Sn₂BeMgAs₄ (#82), Fe_Mg by ML-HSE06 (remark: further charges may be stable) => trap level Et − Ev (+1/0) 0.21 eV